Machine-learning estimates, not calculations

orthorhombic PdGe(101) grown on cubic LaPb3(100) | surrogate r2SCAN+rVV10 | separation work 1.94 J/m²
hexagonal Re(10-10) grown on cubic CuCl(110) | surrogate r2SCAN+rVV10 (remark: this method failed a lab check: work of separation) | separation work 1.88 J/m²
tetragonal Pa(101) grown on hexagonal RhTe(10-11) | surrogate r2SCAN+rVV10 | separation work 4.38 J/m²
tetragonal TaNi2(001) grown on GaSe(0001) [P-6m2] | surrogate r2SCAN+rVV10 (remark: this method failed a lab check: work of separation) | separation work 1.24 J/m²
Fm-3m Au(100) on F-43m YNiSb(110) | surrogate r2SCAN+rVV10 (remark: this method failed a lab check: work of separation) | separation work 2.31 J/m²
cubic Fe(100) grown on trigonal MgI2(01-11) | surrogate r2SCAN+rVV10 (remark: this method failed a lab check: work of separation) | separation work 0.84 J/m²
cubic Si(100) grown on hexagonal LaSeF(10-10) | surrogate r2SCAN+rVV10 | separation work 0.79 J/m²
cubic SrCl2(111) grown on cubic BN(111)B | surrogate r2SCAN+rVV10 | separation work 0.86 J/m²